Estimates, from a fitted model

For each compound: ML-estimated static dielectric constant ε(0); ML-estimated hardness [HV]; ML-estimated bandgap [electron-volts]; ML-estimated average atomic volume [Å³]
CdGe2O7Sr2: 10 519 4.43 15.12
rubidium titanium oxide (Rb2TiO3): 10 310 4.28 18.71
cesium europium oxide (CsEuO2): 14 380 3.46 19.74
Si0.5Ge0.5Se2: 9 270 2.35 26.6
samarium tungsten oxide (Sm6W10O39) (No. 15): 11 490 3.99 14.17
SrLa2Si2O8: 13 788 6.79 13.73
strontium hafnium titanium oxide (Sr4HfTi3O12): 170 1000 3.29 12.32
Y2SiSO4: 13 723 3.76 13.97
Sm2Cu2GeS7: 13 420 2.14 20.6
RbLiMoO4: 5.9 220 4.42 17.79
niobium platinum oxide (Nb2Pt2O7): 17 1000 1.58 11.73
LiMoNaO4 (Fd-3m): 6.4 360 4.46 12.54
Al2.58Na0.04O8Sn1.42Sr0.96: 11 1000 5.10 11.87
tungsten tantalum oxide (W0.98Ta0.02O3): 68 749 2.76 13.93
CoH4C5O5F2: 4.1 240 3.44 10.98
calcium strontium manganese oxide (Ca0.58Sr0.42MnO3): 37 1000 1.46 10.76
Ba3In2(SbO4)4 (P21/c): 15 673 3.20 14.04
HoMn2O5: 19 1200 1.42 10.89
Li2MgCO4 (No. 225): 7.2 340 7.20 9.57
Cu0.06Ca0.94Co0.92Al0.16Si1.92O6: 8 900 3.70 11.12
CaGe2(BO4)2: 8.0 800 5.56 10.99
Li3FeRe2P2O12: 9 665 1.54 11.20
EuSO3: 10 566 2.74 13.41
potassium barium aluminum fluoride (K3BaAlF8): 7.3 160 9.68 16.57
dysprosium titanium niobium oxide (DyTiNbO6): 27 721 3.62 12.03
Al0.75Ga0.25PO4: 4.9 762 7.68 12.95
Cu3Cl4O (No. 198): 6.3 160 2.01 19.28
LaLu5S6Se3: 15 320 2.29 24.9
RbPTeO5 (No. 14): 10 330 4.24 15.97
Ba2LaAsO6: 20 568 4.59 15.57
Rb2Cd3Ge5O14: 8 532 3.92 14.96
CuS2O7: 5.4 320 3.22 12.77